Estimated by a model fitted to DFT

| formula | theory | remark | result |
|---|---|---|---|
| tetragonal V₅Si₃(100)/orthorhombic NiSb₂(101) interface | ML-r2SCAN+rVV10 | - | work of separation (WoS) 3.1 J m-2 |
| orthorhombic Cu₃Al(001)/rhombohedral MgPdF₆(0001) interface | ML-r2SCAN+rVV10 | this method failed a lab check: work of separation | work of separation (WoS) 4.6 J m-2 |
| cubic PbSe(110)/orthorhombic AlTaO₄(010) interface | ML-r2SCAN+rVV10 | - | work of separation (WoS) 0.6 J m-2 |
| orthorhombic Ni₃B(010)/cubic MgAu(100) interface | ML-r2SCAN+rVV10 | - | work of separation (WoS) 3.3 J m-2 |
| hexagonal Nb₅N₆(101̄0)/hexagonal ThNi₂(101̄1) interface | ML-r2SCAN+rVV10 | - | work of separation (WoS) 3.4 J m-2 |
| orthorhombic SrSn(001)/cubic SrMg(111) interface | ML-r2SCAN+rVV10 | - | work of separation (WoS) 1.2 J m-2 |
| cubic Ca(100)/tetragonal Pt₂Si(112) interface | ML-r2SCAN+rVV10 | - | work of separation (WoS) 3 J m-2 |
| I4/mcm Ta2Si(101) on Fm-3m TiN(100) | ML-r2SCAN+rVV10 | - | work of separation (WoS) 2.8 J m-2 |
| C40-type TaSi₂(101̄1) covered by La(001) | ML-r2SCAN+rVV10 | this method has passed no lab check, and failed one on pairs that react | interfacial cleavage energy 2.7 J m-2 |
| I41md NbAs(103) on Pmmm KAuO2(001) | ML-r2SCAN+rVV10 | this method failed a lab check: work of separation | work of separation (WoS) 0.4 J m-2 |
| cubic YPd₃(110)/cubic Ir(110) interface | ML-r2SCAN+rVV10 | - | work of separation (WoS) 3.9 J m-2 |
| cubic perovskite-type KTaO₃(110) covered by Ni(001) | ML-r2SCAN+rVV10 | this method failed a lab check: a work of adhesion's change between two substrates | interfacial cleavage energy 1.3 J m-2 |
| trigonal Ti₃O(0001)/rhombohedral B(101̄1) interface | ML-r2SCAN+rVV10 | this method failed a lab check: work of separation | work of separation (WoS) 5.6 J m-2 |
| Im-3m Nb(100) on Pbam Y4C5(010) | ML-r2SCAN+rVV10 | - | work of separation (WoS) 3.9 J m-2 |
| Fm-3m Yb(111) on C2/m CoGe(100) | ML-r2SCAN+rVV10 | - | work of separation (WoS) 2.5 J m-2 |
| CuAu(101) on ZrO2(−111) (baddeleyite structure) | ML-r2SCAN+rVV10 | this method failed a lab check: a work of adhesion's change between two substrates | interfacial cleavage energy 0.9 J m-2 |